# Values estimated by a neural network for known or invented materials (not simulated directly)

compound	symmetry	case	functional	remark	result
(211)-oriented cubic PPd<sub>3</sub>S<sub>4</sub> surface	Pm-3n	-	ML-r²SCAN	-	adsorption energy of O by r2SCAN 0.67 eV
crystalline OsTiC<sub>2</sub>/amorphous HfSiO<sub>4</sub> interface	-	-	ML-r²SCAN	a learned potential made the glass	unrelaxed work of separation 0.97 J/m²
AgSb2Te6Pd2Au	R-3m	-	ML-PBEsol + SOC	-	resistivity at 300 K 60 μΩ cm
monolayer MoS2 on Cu3Au(111)	-	-	ML-r2SCAN+rVV10 with HSE06 band edges	this method failed a lab check	electron barrier 0.50 eV
monoclinic MgPaB<sub>2</sub>PO<sub>9</sub>	C2/m	300 K	ML-r²SCAN	-	isotopically pure lattice thermal conductivity 7.9 W/(m K)
LiLa3Ge3	Cmcm	-	ML-r²SCAN	-	resistivity at 300 K 141 μΩ cm
CdZn3Te4	P-43m	neutral Cd vacancy, Cd-rich	ML-r²SCAN	-	defect formation energy 2.52 eV
rhombohedral Eu<sub>2</sub>BeB<sub>2</sub>F<sub>12</sub>	R3m	-	ML-r2SCAN+U and HSE06	-	static permittivity 5.95
monolayer SnSe contacted by NbSe<sub>2</sub>	-	-	ML-r2SCAN+rVV10	-	unrelaxed work of separation 0.44 J/m²
(001)-oriented orthorhombic HgMgAsI surface	Pmma	-	ML-r2SCAN+rVV10	-	ionization potential 5.73 eV
tetragonal ZrPaNb<sub>2</sub>Te<sub>4</sub>S<sub>4</sub>	I4/mmm	-	ML-r2SCAN+rVV10	-	shear modulus 25.4 GPa
triclinic Ni<sub>8</sub>BiSi<sub>7</sub>	P-1	-	ML-r²SCAN	-	bulk modulus 161 GPa
amorphous 70Al<sub>2</sub>O<sub>3</sub>-30Y<sub>2</sub>O<sub>3</sub> (mol%)	-	-	ML-r²SCAN	a learned potential made the glass	formation energy -3.33 eV/atom
trigonal Y<sub>2</sub>Zr<sub>3</sub>Ti<sub>2</sub>Nb<sub>4</sub>C<sub>8</sub>	P3m1	-	ML-r²SCAN	-	energy of formation -0.74 eV per atom
rhombohedral Nd<sub>6</sub>IrO<sub>12</sub>	R-3	-	ML-HSE	-	electronic permittivity 4.70
amorphous SiO<sub>2</sub>/HfO<sub>2</sub> interface with 10.9×10¹⁴ cations per cm² (50% La, 50% Zr) added as an oxide layer	-	-	ML-r²SCAN	a learned potential made the glass; this method failed a lab check; the HfO2 is largely crystalline	threshold shift -0.400 V
trigonal NaBe<sub>4</sub>Si<sub>3</sub>B<sub>3</sub>O<sub>15</sub>	P-31m	oxygen vacancy (V<sub>O</sub>) diffusion, ion charge: -2, path: the easiest	ML-HSE06 on a learned potential's paths	-	migration barrier 1.24 eV
hexagonal LaTa<sub>7</sub>O<sub>19</sub>	P-6c2	-	ML-r2SCANh	-	static permittivity 38.3
monoclinic Ba<sub>6</sub>Ac<sub>2</sub>Ga<sub>4</sub>O<sub>15</sub>	Pm	-	ML-r²SCAN	without LO-TO splitting	top optical phonon 719 cm⁻¹
rhombohedral Al<sub>2</sub>O<sub>3</sub>(11-23) with a MgS(100) overlayer, fit 4	-	-	ML-r2SCAN+rVV10 with HSE06 band edges	-	valence offset (film less substrate) 2.35 eV
tetragonal ZnGeAs<sub>2</sub>	I-42d	interstitial zinc diffusion, ion charge: 2, path: the easiest	ML-r2SCAN on a learned potential's paths	-	migration barrier 0.43 eV
Zn0.5Cd0.5Se/In0.75Al0.25P on InAs(001)	-	-	ML-HSE06 + SOC	this method failed a lab check	electron barrier from the first layer into the second 0.29 eV
P42/mnm TaO2(100) on Pmn21 Ag3AsS4(110)	-	-	ML-r2SCAN+rVV10 with HSE06 band edges	this method failed a lab check	electron barrier 0.39 eV
(331)-oriented cubic ZrPdSn surface	F-43m	-	ML-GGA-PBEsol	-	surface energy 1.95 J/m²
Sc5Ti3Pt4N4	P42/mmc	-	ML-r2SCAN, quasi-harmonic to first order	-	mean linear thermal expansion at 300 K by r2SCAN 8.1 10⁻⁶/K
hexagonal Y	P6/mmm	Ge at infinite dilution	ML-r²SCAN	-	heat of solution from its element -1.42 eV
(100)-oriented tetragonal ordered La<sub>3</sub>Al<sub>1.5</sub>Ga<sub>0.5</sub>Te<sub>3</sub>Se<sub>4</sub> surface	I-4	-	ML-r2SCAN+rVV10	-	ionization potential 4.94 eV
amorphous Fe64Bi20Ta16 oxide	-	-	ML-r2SCAN+rVV10	a learned potential made the glass	Young's modulus 80 GPa
amorphous Ni88Al12 oxide	-	-	ML-r2SCAN+rVV10	a learned potential made the glass	Young's modulus 110 GPa
hexagonal ScNb<sub>3</sub>O<sub>6</sub>	P6<sub>3</sub>22	-	ML-r²SCAN	-	hole mass 0.65 m_e
monoclinic Hf<sub>4</sub>GeNO<sub>2</sub>	C2/m	-	ML-r²SCAN	-	energy of formation -1.93 eV per atom
tetragonal AgAlGeO<sub>4</sub>	I-4	-	ML-r²SCAN	-	hole mass 6.5 m_e